Surrogate-model predictions

## Im-3m W(111) on Pm-3m TmIn3(100)
estimated r2SCAN+rVV10 results
work of interfacial separation: 3.21 J/m2